| formula | space group | theory | refractive index at 589 nm |
|---|---|---|---|
| PaVI6 | P-31m | ML-r2SCAN+U+rVV10 shifted to the HSE06 gap | 2.22 |